Crystal; Symmetry; Theory; Remark; Minimum phonon thermal conductivity [W m⁻¹ K⁻¹]
BaC4O6; P4/mmm, No. 123; ML-r²SCAN; -; 0.91
AlCuPd7Se6; Cmmm; ML-r²SCAN; probably metallic, and in good metals electrons carry most of the heat; 0.638
Rh3La2Zn; P4/mmm; ML-r²SCAN; probably metallic, and in good metals electrons carry most of the heat; 0.580
Pb2F5; Ibam, No. 72; ML-r²SCAN; -; 0.629
InPtCu6; P4/mmm, No. 123; ML-r²SCAN; probably metallic, and in good metals electrons carry most of the heat; 0.85
La4Mg3Al; R-3m; ML-r²SCAN; probably metallic, and in good metals electrons carry most of the heat; 0.471
RbIn3Cr2O8(OH)6; R-3m, No. 166; ML-r²SCAN; -; 0.98
Mg2RhZr4Be4; Fmmm; ML-r²SCAN; probably metallic, and in good metals electrons carry most of the heat; 1.02
C26H36B4O8Zn; P-1; ML-r2SCAN+rVV10; -; 1.00
Zr3VRu4; Pmmm, No. 47; ML-r²SCAN; probably metallic, and in good metals electrons carry most of the heat; 1.03
Ag4Sn3Te8; R-3m, No. 166; ML-r2SCAN+rVV10; probably metallic, and in good metals electrons carry most of the heat; 0.322
K2AuNbSe4; Fddd, No. 70; ML-r2SCAN+rVV10; -; 0.315
TiLi3Zn2C2; P3m1, No. 156; ML-r²SCAN; probably metallic, and in good metals electrons carry most of the heat; 1.30
LiNd3Ag2Se6; P4/mmm, No. 123; ML-r2SCAN+rVV10; -; 0.536
Ca5Zr3Nb2C4O6; R-3m, No. 166; ML-r²SCAN; probably metallic, and in good metals electrons carry most of the heat; 1.79
HgSnSbAs; Cc, No. 9; ML-r2SCAN+rVV10; probably metallic, and in good metals electrons carry most of the heat; 0.388
ThZr2Fe6Si6; C2/m, No. 12; ML-r²SCAN; probably metallic, and in good metals electrons carry most of the heat; 1.23
LaNiSi2; Cmcm, No. 63; ML-r²SCAN; probably metallic, and in good metals electrons carry most of the heat; 1.06
Sc27Ta6Mo9C10; P-3m1; ML-r²SCAN; probably metallic, and in good metals electrons carry most of the heat; 0.99
Mn2Pd8S; P4/mmm, No. 123; ML-r²SCAN; probably metallic, and in good metals electrons carry most of the heat; 0.85
Na2Hf3N4; R-3m, No. 166; ML-r²SCAN; probably metallic, and in good metals electrons carry most of the heat; 0.93
Hf3TiN; C2/m, No. 12; ML-r²SCAN; probably metallic, and in good metals electrons carry most of the heat; 0.818
Hg2SeS; Cmmm, No. 65; ML-r²SCAN; probably metallic, and in good metals electrons carry most of the heat; 0.306
BaLa8TcGe3BiSe8; Pm, No. 6; ML-r2SCAN+rVV10; probably metallic, and in good metals electrons carry most of the heat; 0.496
Ba2CaAlO6; Fm-3m, No. 225; ML-r2SCAN+U; probably metallic, and in good metals electrons carry most of the heat; 1.18
Zr3Al3Co5Ge2B3; I4/mmm; ML-r²SCAN; probably metallic, and in good metals electrons carry most of the heat; 1.58
Ce6Sc2TiGa3; P1; ML-r²SCAN; probably metallic, and in good metals electrons carry most of the heat; 0.509
MgIrPtAl; F-43m, No. 216; ML-r²SCAN; probably metallic, and in good metals electrons carry most of the heat; 0.87
SrV12; I4/mmm, No. 139; ML-r²SCAN; probably metallic, and in good metals electrons carry most of the heat; 0.89
Ti3Al2Fe2Pd6; P63/mmc, No. 194; ML-r²SCAN; probably metallic, and in good metals electrons carry most of the heat; 1.01
Y13TeAs6Se5S; C2/c, No. 15; ML-r²SCAN; probably metallic, and in good metals electrons carry most of the heat; 0.730
SrCa3Ge2; P4/mmm, No. 123; ML-r²SCAN; -; 0.548